The numbers that follow are not calculations or measurements: all are machine-learned estimates of what the specified method would give. Some random noise has been added.

Result for the Cr(110)/Ti-ended Mn5Si3-type Ti5Si3(0001) junction incorporating 2.8e14 atoms/cm² of H (remark: this method has passed no lab check, and failed one on pairs that react), ML-predicted r2SCAN+rVV10 level, relaxed work of separation: about 2.4 J m-2.
ML-predicted r2SCAN+rVV10 | Pt(111) deposited over Cl at a coverage of 3/4 ML on delafossite-type PdCoO2(01-12) (remark: this method has passed no lab check, and failed one on pairs that react) | relaxed work of adhesion | 1.1 J m-2
Note on the Ag(001)/Al2O3(0001) (corundum type) stack with S impurities at 6.1e14 cm⁻² between the layers (remark: not checked against measurements): relaxed separation work (lower of the values for leaving the impurity on the film or on the substrate) with ML-predicted r²SCAN is about 0.54 J m-2.
Based on ML-predicted r2SCAN+rVV10, the impurity-modified work of separation for the Nb(110)/wurtzite-type GaN(10-10) stack with 3.0e14 atoms/cm² of Cr between the layers (remark: this method failed its lab check) is estimated at 3.0 J m-2.
Our ML-predicted r²SCAN estimate of the work of adhesion (energy per area to part the interface into relaxed surfaces, leaving the impurity where the energy is lower) for the Nb(110)/B-type pentoxide-type Nb2O5(111) junction incorporating 6.9 N atoms per square nanometre (remark: not checked against measurements) is about 0.95 J m-2.
At the ML-predicted r2SCAN+rVV10 level, the relaxed work of adhesion for Au(111) on lithium niobate-type LiNbO3(11-20) with O at a dose of 8.6e14 cm^-2 trapped beneath the film (remark: this method failed a lab check: a work of adhesion's change between two substrates) is about 1.0 J m-2.
Turning to the interface between Pd(001) and Si3N4(0001) (β-silicon nitride type) containing 9.3 H atoms per square nanometre (remark: not checked against measurements), the ML-predicted r²SCAN work of adhesion (energy per area to part the interface into relaxed surfaces, leaving the impurity where the energy is lower) amounts to 1.3 J m-2.
Method: ML-predicted r2SCAN+rVV10; property: relaxed work of adhesion; structure: Cr(110) in contact with fluorite-type CaF2(111) across an interface containing 11.8 atoms/nm² of H (remark: this method failed a lab check: a work of adhesion's change between two substrates); value: 0.3 J m-2.
In the ML-predicted r²SCAN description of an interface holding O at 11.9 atoms per nm² between Ag(001) and Ti-ended 211 MAX-type Ti2SC(0001) (remark: not checked against measurements), the relaxed adhesion energy (work per area to split the interface, minimized over which surface keeps the impurity) is 0.6 J m-2.
What does ML-predicted r²SCAN give for the relaxed separation work (lower of the values for leaving the impurity on the film or on the substrate) of the Pd(111)/C-ended tungsten carbide-type WC(0001) interface after the addition of 6.8e14 atoms/cm² of B (remark: not checked against measurements)? 2.3 J m-2.
Turning to the Ir(111)/Fe2P-type Pd2Si(11-21) junction incorporating O at 7.5 atoms per nm² (remark: not checked against measurements), the ML-predicted r²SCAN separation energy per unit area (after relaxation, impurity kept on the side that minimizes the energy) amounts to 1.25 J m-2.
Based on ML-predicted r²SCAN, the relaxed work of separation (impurity left on the energetically preferred surface) for the interface between Zn(0001) and scheelite-type SrMoO4(001) containing C impurities at 1.1e15 cm⁻² (remark: not checked against measurements) is estimated at 0.1 J m-2.
In this work, the work of separation for Cr(110) on C-ended tungsten carbide-type WC(0001) with N at 7.5 atoms per nm² where the two meet (remark: this method has passed no lab check, and failed one on pairs that react) at the ML-predicted r2SCAN+rVV10 level is 4.6 J m-2.
For the interface between NiAl(110) and Si-ended 312 MAX-type Ti3SiC2(0001) containing 4.5e14 H atoms per square centimetre (remark: not checked against measurements), the ML-predicted r²SCAN interfacial work of separation is 1.7 J m-2.
This section concerns a layer of Mo(110) on a substrate of rock salt-type CaO(110) with an amount of O equivalent to 1/3 ML sandwiched between them (remark: not checked against measurements), whose interfacial work of separation (both surfaces relaxed, impurity retained by the one that binds it more strongly) in ML-predicted r²SCAN is 1.02 J m-2.
In the ML-predicted r2SCAN+rVV10 description of the Mo(110)-on-V-ended A15-type V3Si(001) interface carrying F impurities at 8.0e14 cm⁻² (remark: this method has passed no lab check, and failed one on pairs that react), the work of separation (relaxed separated slabs minus the joined interface, per unit area, with the impurity on its preferred side) is 1.7 J m-2.
ML-predicted r²SCAN puts the interfacial work of separation (both surfaces relaxed, impurity retained by the one that binds it more strongly) for a layer of Ru(0001) on a substrate of rock salt-type ZrC(110) with a sheet density of 1.0e15 H atoms per cm² sandwiched between them (remark: not checked against measurements) at 2.16 J m-2.
